- Rb5Li4Mg3Al3P8 (#8), neutral Al-site vacancy, Al-rich growth conditions: ML-r2SCAN+rVV10 E_form 3.72 eV
- CuAgAuIn (#216), neutral Ag-site vacancy, Ag-rich growth conditions: ML-r2SCAN E_form 0.12 eV
- Y4MnCu3 (#229), neutral Y-site vacancy, Y-rich growth conditions: ML-r2SCAN E_form 1.98 eV
- YCuSe (#12), neutral Y-site vacancy, Y-rich growth conditions: ML-r2SCAN+rVV10 E_form 3.05 eV
- ordered LiGaSe0.5S1.5 (#5), neutral Se-site vacancy, Se-rich growth conditions: ML-r2SCAN E_form 3.12 eV
- NiPdIn4 (#140), neutral Pd-site vacancy, Pd-rich growth conditions: ML-r2SCAN E_form 1.29 eV
- ScGa3S6 (#144), neutral S-site vacancy, S-rich growth conditions: ML-r2SCAN E_form 2.07 eV
- Hf2NiGe2 (#12), neutral Hf-site vacancy, Hf-rich growth conditions: ML-r2SCAN E_form 2.85 eV